Properties predicted by machine learning

Crystal & Space group & System & Method & Result \\
\hline
AgSbTeSe & P4/m, No. 83 & absolute temperature 300 K & ML-r²SCAN+rVV10 & kL (no isotope scattering) 0.5 W m-1 K-1 \\
YAg2BiSe4 & Cmce, No. 64 & - & ML-r²SCAN+rVV10 & valence-band hole effective mass 0.4 m_0 \\